Hf (space group P6/mmm), dilute Co solute
functional: ML-r2SCAN meta-GGA
impurity solution energy relative to its pure element: 0.99 eV

Sc (space group Fd-3m), dilute Si solute
functional: ML-r2SCAN meta-GGA
impurity solution energy relative to its pure element: -1.43 eV

cubic Cr (space group Im$\bar{3}$m), Ga at infinite dilution
functional: ML-r2SCAN meta-GGA
impurity solution energy relative to its pure element: -0.15 eV

W (space group Pm-3n), dilute Au solute
functional: ML-r2SCAN meta-GGA
impurity solution energy relative to its pure element: 1.41 eV